Estimates, from a fitted model

For each compound: ML-estimated energy of formation [eV atom⁻¹]; ML-estimated Debye temperature [kelvin]; ML-estimated melting point T_m [K]; ML-estimated tensile modulus [GPa]
Sc2Te2Se is -1.55 244 1600 68
Ni21CuLa8 is -0.28 275 1300 110
MnAs2 is -0.27 352 1100 130
BiP is -0.02 184 770 59
Pt2FeGa is -0.49 258 1400 170
YSbS is -1.64 294 1800 100
BiBaF5 is -3.15 247 1000 60
YbPtNi is -0.75 231 1700 140